## Al12In [Im-3], (532) surface
ML-r2SCAN meta-GGA results
work function: 4.11 eV